Properties predicted by machine learning for materials that may not exist (not first-principles results):

When Si on B's site in BN in P63/mmc is calculated with ML-r2SCAN+rVV10 with HSE06 band edges (remark: further charges may be stable), the transition level above valence band (0/-1) is 3.52 eV.